Estimated by a model fitted to DFT

{"compound": "Im-3m W (110) on a Pm-3m KMgF3 (110) substrate", "method": "ML-predicted r2SCAN+rVV10", "remark": "this method failed a lab check: work of separation", "work of separation [J/m²]": 0.7}